crystal & symmetry & method & electron mass (in the ab plane) [m_e] \\
\hline
AgSmS2 & R-3m & ML-r2SCAN+rVV10 & 0.67 \\
RbCoAu3(CN)6 & P312 & ML-r2SCAN & 4.0 \\
Cs4TeSe & P4/mmm & ML-r2SCAN+rVV10 & 0.36 \\
KLiFe2F8 & P-3 & ML-r2SCAN+U+rVV10 & 36 \\
K2MgCdAs2 & P-4m2 & ML-r2SCAN+rVV10 & 0.118 \\
B2NP & P-4m2 & ML-r2SCAN & 0.31 \\
Be7O6S & P6_3 & ML-r2SCAN & 0.65 \\
Cs2LiMg2H7 & I4/mmm & ML-r2SCAN+rVV10 & 0.49 \\